Estimates for ideal, clean interfaces

{"compound": "Li(110) deposited on PtSi(011)", "method": "surrogate r2SCAN+rVV10", "remark": "this method has passed no lab check, and failed one on pairs that react", "work of interfacial separation per unit area [J m-2]": 2.46}
{"compound": "R-3m B6O(0001) on P6322 BaAl2O4(0001)", "method": "surrogate r2SCAN+rVV10", "interface separation energy [J m-2]": 2.45}